Estimated by a model fitted to DFT

Calculations on sodium at a hafnium site next to a fluorine atom at an interstitial site in HfO2 (space group Pca21) with ML-predicted HSE06 (remark: shallow levels aren't counted) yield a location of ε(0/-1) above the valence band edge of 1.08 eV.